ML estimates for real and hypothetical materials (not calculations):

ML-r²SCAN+rVV10 gives TlCo2GeSbAu2S7 [P-1, No. 2] a cohesive energy of 3.76 eV/atom.
ML-hybrid DFT (HSE06) predicts that Cs6AcTe2HS8 [P-1, No. 2] has an estimated least direct gap of 3.19 eV.
ML-DFT (r2SCAN) gives Ba2Si65PdRh [P2_1/m, No. 11] a longitudinal sound speed of 7.87 km/s.
ML-DFT (r2SCAN) gives La3TiCu2 [P4mm, No. 99] a reflectance (650 nm) of 63.4 %.
ML-r²SCAN+U gives Sc2CuO4 [I4/mmm, No. 139] a lead of parallel spins over the best other order of -62 meV per magnetic atom.
ML-DFT (r2SCAN) gives ZrTa2TiMo4C8 [P6_3/mmc, No. 194] a Young's modulus of 515 GPa.
ML-DFT (r2SCAN) predicts that Ba3Nb4O13 [C2/c, No. 15] has an estimated least direct gap slope with log volume of -0.76 eV.
ML-DFT (r2SCAN) gives AlAu2Pd9 [Amm2, No. 38] a cohesive energy of 4.17 eV/atom.
ML-DFT (r2SCAN) gives the (100) surface of LaRu [Cmcm] a tensile surface stress averaged over directions of 1.35 N/m.
ML-r²SCAN+rVV10 predicts that Y6Ge2SSe3 [C2/m, No. 12] has a hydrostatic bulk modulus of 79 GPa.
ML-DFT (r2SCAN) gives RuAu5Rh2 [Pbam, No. 55] a width of hyperbolic range of 0.000 eV.
ML-DFT (r2SCAN) gives Mg4RhPt3 [P4/mmm, No. 123] a reflectance (450 nm) of 60.3 %.
ML-DFT (r2SCAN) predicts that Ca12Zn2Ga6CoPt [P2/m, No. 10] has a lowest plasma frequency of 1.64 eV.
ML-DFT (r2SCAN) gives Cr3Re12Mo2Os3C5 [C2/m, No. 12] a lowest plasma frequency of 2.62 eV.
ML-DFT (r2SCAN) gives Rb2AcNpO6 [Imm2, No. 44] an electron polaron binding of 261 meV.
ML-r²SCAN+U gives In9CrO12(BO3)2 [P1, No. 1] an electron density of states mass of 0.30 m_e.